README: all listed values are machine-learned estimates of what the stated method would give and should not be cited as calculations or measurements. Some random noise has been added.

For the Ag(111)/sinoite-type Si2N2O(010) boundary decorated with N at 9.3 atoms per nm² (remark: this method failed its lab check), we find the ML-r2SCAN+rVV10 relaxed separation energy per unit area to be 0.8 J/m².
At the ML-r2SCAN level, the relaxed separation energy per unit area for the Ir(111)/ZrO2(-111) (baddeleyite structure) stack with N at an areal density of 2.3 nm^-2 between the layers (remark: not checked against measurements) is 0.56 J/m2.
Modelling rutile-type RuO2(110) covered first with 1.4e15 atoms/cm² of C and then with Pt(111) (remark: this method has passed no lab check, and failed one on pairs that react) with ML-r2SCAN+rVV10, one finds that the relaxed separation energy per unit area is 2.1 J/m2.
ML-r2SCAN | an interface holding 10.4 atoms of O per square nanometre between Pd(111) and Pt-ended PtCoO2(0001) (delafossite structure) (remark: not checked against measurements) | relaxed work of separation (impurity left on the energetically preferred surface) | 2.4 J/m2
We report the ML-r2SCAN+rVV10 relaxed work of separation (cost per unit area of detaching the film, with the impurity on the more favourable face) for an interface holding N at 7.9 atoms per nm² between Bi(0001) and rutile-type SiO2(110) (remark: this method failed a lab check: a work of adhesion's change between two substrates) as about 0.20 J/m2.
For a layer of Cr(110) on a substrate of TiN(110) (rock salt structure) with an amount of N equivalent to 3/4 ML sandwiched between them (remark: not checked against measurements), the film-substrate work of separation (including relaxation, with the impurity remaining on the surface where it is more stable) expected from ML-r2SCAN is 2.41 J/m².
With the ML-r2SCAN functional, the interfacial work of separation (both surfaces relaxed, impurity retained by the one that binds it more strongly) for Sb(0001) bonded to TiSi2(111) (C54 structure) with F at an areal density of 8.0 nm^-2 in between (remark: not checked against measurements) works out to about 0.2 J/m².
